Surrogate-model predictions for possibly hypothetical materials.

Task: estimate the ML-r²SCAN+rVV10 result for a bilayer of PVS$_4$ (remark: this method failed a lab check).
Answer: interlayer separation energy 0.245 J m-2

Task: estimate the ML-r2SCAN result for Si3GePt2O12 (P-4).
Answer: B$_0$ 71 GPa

Q: What does ML-r²SCAN+rVV10 give for a neutral O vacancy in RbMgPdTaO6 (F-43m) (O-rich)?
A: The energy of formation is 2.29 eV.

Q: What does ML-r²SCAN on a learned potential's paths give for S interstitial migration in C$_8$H$_3$NOS$_2$ (P2$_1$/c, monoclinic) (ion charge: 2, path: the easiest)?
A: The barrier height for migration is 0.63 eV.